Surrogate-model predictions

ML-estimated r2SCAN predicts that migration of interstitial Be in Cu2O (Pn-3m) (cuprite, charge 0) has a rate-limiting migration barrier of 0.8 eV.

ML-estimated HSE06 predicts that diffusing Te interstitials carrying total charge +2 in HfO2 (monoclinic) has a migration barrier of 2.46 eV.

estimated r2SCAN predicts that N-site Te with an adjacent N vacancy in charge state +2 in β-Si3N4 has a migration barrier of 5.13 eV.

estimated r2SCAN predicts that interstitial vanadium diffusion in zincblende InP (F-43m, #216) (q=+2) has a migration barrier of 1.36 eV.

ML-predicted HSE06 predicts that interstitial gallium diffusion in WSe2 (P63/mmc) (bulk 2H, charge +3) has a migration enthalpy of 1.14 eV.

surrogate HSE06 predicts that Ru interstitial with charge 0 in GaSb (F-43m) (zinc-blende) has an energy barrier for diffusion (excluding formation) of 0.77 eV.

surrogate HSE06 predicts that the +2 state of vacancy-mediated Bi_Si (V_Si partner) in SiC (4H) has a migration barrier of 6.96 eV.

estimated r2SCAN predicts that As_int in charge state +3 in SrTiO3 (I4/mcm) (tetragonal) has a hopping barrier for long-range diffusion of 1.1 eV.